The numbers that follow are not calculations or measurements: all are machine-learned estimates of what the specified method would give. Some random noise has been added.

In estimated HSE06, the defect-defect binding energy associated with a pair of adjacent defects in monoclinic ZrO2 comprising the Ta interstitial and substitutional C on the Zr site (remark: all defects neutral) is about 4.2 eV.
Question: For Ta at an interstitial site adjacent to an empty O lattice site in tetragonal SrTiO3, what is the pair binding energy (neutral charge states, negative if unbound) in estimated HSE06? Answer: 0.78 eV.
The short answer is that the estimated HSE06 neutral binding energy (referenced to the two isolated neutral defects, positive if pairing is favoured) for the Nb-on-Sn substitution adjacent to the Zn interstitial in litharge-type SnO is 1.0 eV.
System: an adsorbed C atom and the Fe_Mo substitutional defect on neighbouring sites in monolayer MoSe2; functional: estimated HSE06; pairing energy (isolated neutral defects minus neutral pair, positive if bound): about 1.6 eV.
According to estimated HSE06, the neutral binding energy (referenced to the two isolated neutral defects, positive if pairing is favoured) for the centre in wurtzite BeO resulting from the capture of Pt at an interstitial site by a vacancy left by a missing Be atom equals 11.5 eV.
Result for zinc-blende GaSb with Fe on the Ga sublattice sitting right next to the V_Ga defect, estimated HSE06 level, complex binding energy (sum of the two neutral formation energies minus that of the neutral pair): 0.45 eV.
For the nearest-neighbour pair of substitutional Y on the Ce site and a single Zn interstitial in CeO2 (Fm-3m), the estimated HSE06 defect binding energy (pair and separate parts all uncharged, positive means bound) is 1.30 eV.
Applied to one Al atom in an interstitial position immediately neighbouring a single Pt interstitial in Sc2O3 (Ia-3), estimated HSE06 gives the pairing energy (isolated neutral defects minus neutral pair, positive if bound) as about 1.81 eV.
For one Sc atom in an interstitial position taken up by a vacant O site in α-quartz SiO2, estimated HSE06 gives the pair binding strength (energy by which the neutral pair lies below its separate neutral constituents) as 2.0 eV.
[estimated HSE06] The pair binding energy for Mn at a site normally held by Ge immediately neighbouring a single P atom replacing O in GeO2 (P3121) (remark: all defects neutral) is 2.2 eV.
